# Neural-network predictions for real and hypothetical materials (not calculations)

formula; space group; theory; remark; result
Hf4Zr3CuP3; P2_1/c, monoclinic; ML-r2SCAN meta-GGA; -; modulus of rigidity 89 GPa
non-crystalline W0.65Si0.17Ge0.1Se0.08; -; ML-r2SCAN+rVV10; a learned potential made the glass; mass per unit volume 14.28 g/cm^3